Estimates for ideal, clean interfaces

Q: What does ML-r2SCAN+rVV10 give for tetragonal TaP(001) on top of tetragonal ZrS(001)?
A: The W_sep is 2.84 J m-2.